# Estimates from a network trained on simulations for materials that may not exist (not first-principles results)

Calculations on monoclinic ThKSb2Se6 (P2_1/c, No. 14) with ML-HSE06 yield a predicted band gap of 1.44 eV.
Calculations on tetragonal Pt6Ir11Mo2Ni5 (P4_2/mcm, No. 132) with ML-r2SCAN yield a predicted band gap of 0.00 eV.
Calculations on Mo3Pb2Te2 in bilayer form with ML-r²SCAN+rVV10 (remark: this method failed a lab check) yield a work of separation of 0.375 J/m².
With ML-r2SCAN, we obtain for orthorhombic Ni2MgY2 (Immm, No. 71) a predicted band gap of 0.00 eV.
Calculations on monoclinic GaVInO6 (C2/c, No. 15) with ML-r²SCAN+U yield a hole mass of 3.9 m_e.
With ML-r²SCAN+rVV10, we obtain for tetragonal BiFe2Sc3S8 (I-42m, No. 121) (remark: without LO-TO splitting) a top optical phonon of 351 cm-1.
With ML-r²SCAN+rVV10, we obtain for rhombohedral ZrHg2Te2 (R3m, No. 160) an energy of formation of -0.52 eV/atom.
Calculations on niobium(110) on top of disilicon dinitride oxide (010) with ML-r²SCAN+rVV10 with HSE06 band edges yield an electron barrier of 3.69 eV.
Calculations on the orthorhombic PdFeSb4 (011) surface (P2_12_12, No. 18) with ML-r2SCAN yield a work function of 4.62 eV.
Calculations on scandium trialuminide (111) on top of sodium fluoride (001) with ML-r²SCAN+rVV10 (remark: this method failed a lab check) yield a work of separation of 0.38 J/m².
Calculations on the tetragonal Ho5Hg3Sb6Au2Se2 (101) surface (P4_2/nnm, No. 134) with ML-r²SCAN+rVV10 yield a surface energy of 0.83 J/m2.
Calculations on the junction between AlAs1−xPx (x = 0.5) and aluminum phosphide, strained to In0.125Al0.875As (110) with ML-HSE06+SOC (remark: this method failed a lab check) yield an electron barrier from the first layer into the second of -0.17 eV.